formula, space group, case, functional, remark, result
AuRbSe, Cmcm, "selenium-site iodine, at the chemical potential limit most favorable to the defect", ML-r2SCAN+rVV10 with HSE06 band edges, further charges may be stable, formation energy (EF = Eg/2) 2.13 eV
La3YAs4O16, P21/c, "As on La's site, in the growth that favours it most", ML-r2SCAN with HSE06 band edges, further charges may be stable, formation energy (EF = Eg/2) 1.85 eV
GeSe₂O₆, Pa-3, "germanium-site iridium, at the chemical potential limit most favorable to the defect", ML-r2SCAN with HSE06 band edges, further charges may be stable, formation energy (EF = Eg/2) 0.44 eV
ordered Mg₀.₅Hg₀.₅Te₀.₅Se₀.₅, P2₁/c, tellurium-site antimony, "an ML model of the study of a defect (r2SCAN+rVV10, against HSE06's band edges)", further charges may be stable, "energy of formation of the defect with the Fermi energy at the gap centre, in the growth limit that favours it 0.97 eV"
ordered ZnTe₀.₁₂₅Se₀.₈₇₅, F-43m, "tellurium-site fluorine, at the chemical potential limit most favorable to the defect", ML-r2SCAN with HSE06 band edges, further charges may be stable, formation energy (EF = Eg/2) 0.90 eV
Be2Ag4Sn2Te7Se, P21/c, "Sn on Ag's site, in the growth that favours it most", ML-r2SCAN+rVV10 with HSE06 band edges, further charges may be stable, formation energy (EF = Eg/2) 1.20 eV
GeP2, Pbam, "Si on P's site, in the growth that favours it most", ML-r2SCAN+rVV10 with HSE06 band edges, further charges may be stable, formation energy (EF = Eg/2) 1.33 eV
Ca2Nb2O7, C2/m, "V on Ca's site, in the growth that favours it most", ML-r2SCAN with HSE06 band edges, further charges may be stable, formation energy (EF = Eg/2) 0.00 eV
Zn₃Ca₃Te₂O₁₂ garnet, -, "fluorine at an interstitial site, at the chemical potential limit most favorable to the defect", ML-r2SCAN with HSE06 band edges, further charges may be stable, formation energy (EF = Eg/2) 2.59 eV
CuSrAs, P6₃/mmc, "arsenic-site gallium, at the chemical potential limit most favorable to the defect", ML-r2SCAN with HSE06 band edges, further charges may be stable, formation energy (EF = Eg/2) 0.62 eV
C2H8Li2N8O8, C2/c, "Li on N's site, in the growth that favours it most", ML-r2SCAN with HSE06 band edges, further charges may be stable, formation energy (EF = Eg/2) 2.06 eV
Cu2AlGaTe2Se2, C2, "Ga vacancy, in the growth that favours it most", ML-r2SCAN+rVV10 with HSE06 band edges, further charges may be stable, formation energy (EF = Eg/2) 1.34 eV
ZnO, Fm-3m, hydrogen at an interstitial site, "an ML model of the study of a defect (r2SCAN, against HSE06's band edges)", further charges may be stable, "energy of formation of the defect with the Fermi energy at the gap centre, in the growth limit that favours it 0.83 eV"
Ag₂SO₄, Fddd, "silver-site manganese, at the chemical potential limit most favorable to the defect", ML-r2SCAN with HSE06 band edges, further charges may be stable, formation energy (EF = Eg/2) 1.16 eV
RhSbS3, Pnma, "F on S's site, in the growth that favours it most", ML-r2SCAN with HSE06 band edges, further charges may be stable, formation energy (EF = Eg/2) 0.95 eV
GeO₂, P4₂/mnm, "oxygen-site nitrogen, at the chemical potential limit most favorable to the defect", ML-r2SCAN with HSE06 band edges, further charges may be stable, formation energy (EF = Eg/2) 2.63 eV
TaLuO₄, C2/c, "oxygen-site chlorine, at the chemical potential limit most favorable to the defect", ML-r2SCAN with HSE06 band edges, further charges may be stable, formation energy (EF = Eg/2) 1.36 eV
ordered Mg₀.₂₅Hg₀.₂₅Cd₀.₅Se, I-42m, "magnesium-site iridium, at the chemical potential limit most favorable to the defect", ML-r2SCAN+rVV10 with HSE06 band edges, further charges may be stable, formation energy (EF = Eg/2) 1.79 eV
MgSmBiO4, R3m, "Sn on Sm's site, in the growth that favours it most", ML-r2SCAN with HSE06 band edges, further charges may be stable, formation energy (EF = Eg/2) 1.14 eV
t-ZrO₂, -, "hydrogen at an interstitial site, at the chemical potential limit most favorable to the defect", ML-r2SCAN with HSE06 band edges, further charges may be stable, formation energy (EF = Eg/2) 1.14 eV
Ba₃GeO, Pnma, "oxygen-on-germanium antisite, at the chemical potential limit most favorable to the defect", ML-r2SCAN+rVV10 with HSE06 band edges, further charges may be stable, formation energy (EF = Eg/2) 1.47 eV
Ag₃SbS₄, Pmn2₁, hydrogen at an interstitial site, "an ML model of the study of a defect (r2SCAN, against HSE06's band edges)", further charges may be stable, "energy of formation of the defect with the Fermi energy at the gap centre, in the growth limit that favours it 0.96 eV"
BiYS₃, C2/m, sulfur-site fluorine, "an ML model of the study of a defect (r2SCAN+rVV10, against HSE06's band edges, with one trapped carrier's self-interaction removed)", further charges may be stable, "energy of formation of the defect with the Fermi energy at the gap centre, in the growth limit that favours it 0.49 eV"
ordered Mg₀.₈Hg₀.₂Te, I-4, tellurium-site vacancy, "an ML model of the study of a defect (r2SCAN+rVV10, against HSE06's band edges)", further charges may be stable, "energy of formation of the defect with the Fermi energy at the gap centre, in the growth limit that favours it 2.29 eV"